Estimates, from a fitted model

A: KCo2P2 has an ML-estimated Debye temperature of 333 kelvin.